Estimates for ideal, clean interfaces

[ML-r2SCAN+rVV10] film of face-centered cubic Ag(110) on trigonal ThCu2P2(10-11) (remark: this method failed a lab check: work of separation): interface separation energy = 1.31 J/m2
[ML-r2SCAN+rVV10] film of cubic ScPt3(110) on cubic LaSn3(110): interface separation energy = 3.47 J/m2
[ML-r2SCAN+rVV10] Cmcm HfGe2(001) on Fm-3m ScS(100): interface separation energy = 1.44 J/m2
[ML-r2SCAN+rVV10] film of hcp Er(0001) on orthorhombic FeSe2(101) (remark: this method failed a lab check: work of separation): interface separation energy = 3.39 J/m2